Surrogate-model predictions

We ran ML-predicted r²SCAN+rVV10 on BiFeO₃(112̄0) on Sr₂Nb₂O₇(010) and found that its W_sep is 1.1 J m-2. We ran ML-predicted r²SCAN+rVV10 on Os(0001) on AlF3(10−10) (rhombohedral trifluoride structure) (remark: this method failed a lab check: a work of adhesion's change between two substrates) and found that its W_sep is 0.34 J m-2. When Pm-3m ScAl3(110) on P21/c LaTaO4(100) is calculated with ML-predicted r²SCAN+rVV10 (remark: this method failed a lab check: work of separation), the W_sep is 1.58 J m-2. We ran ML-predicted r²SCAN+rVV10 on a CoAl(110) coating on Pd₂Si(0001) (remark: this method has passed no lab check, and failed one on pairs that react) and found that its W_sep is 3.27 J m-2. When V(110) on ZrSi₂(010) is calculated with ML-predicted r²SCAN+rVV10, the W_sep is 5.13 J m-2. When CoPt(001) on Ta₂B(101) is calculated with ML-predicted r²SCAN+rVV10, the W_sep is 4.67 J m-2. We ran ML-predicted r²SCAN+rVV10 on P6/mmm NdGa2(0001) on Fd-3m LaRu2(111) and found that its W_sep is 2.92 J m-2. When Cmce Ga(111) on P63/mcm Mn5Ge3(10-10) is calculated with ML-predicted r²SCAN+rVV10, the W_sep is 1.99 J m-2. When cubic CdSe(111)A on MgAl₂C₂(0001) is calculated with ML-predicted r²SCAN+rVV10, the W_sep is 0.56 J m-2. When fcc Co(100) on Sr₄P₂O(001) is calculated with ML-predicted r²SCAN+rVV10 (remark: this method failed a lab check: work of separation), the W_sep is 1.46 J m-2. When MgCu₂(100) on Ta(100) is calculated with ML-predicted r²SCAN+rVV10, the W_sep is 3.46 J m-2. When TiAl(001) on ZnSnAs₂(110) is calculated with ML-predicted r²SCAN+rVV10 (remark: this method failed a lab check: work of separation), the W_sep is 3.17 J m-2.